Surrogate-model predictions for real and hypothetical materials (not first-principles results).

ML-DFT-HSE06 gives C2H8AgClN4S2 (space group C2/c) an estimated Eg^dir of 4.23 eV.
ML-DFT-HSE06 predicts that Cr3Te2O7 (space group Cmc21) has a magnetic polarization J of 0.002 T.